ML estimates (not calculations):

Ti2HfAs3 (P-4m2, #115) by ML-r2SCAN meta-GGA => imaginary part of the dielectric function at 633 nm 16.7
La6AlGa8ReNi8 (F-43m, #216) by ML-r2SCAN meta-GGA => imaginary part of the dielectric function at 633 nm 20.7
H2Cu7Ge (P-4m2, #115) by ML-r2SCAN meta-GGA => imaginary part of the dielectric function at 633 nm 9.0
Ti5ZnAl2 (I4/mmm, #139) by ML-r2SCAN meta-GGA => imaginary part of the dielectric function at 633 nm 20.4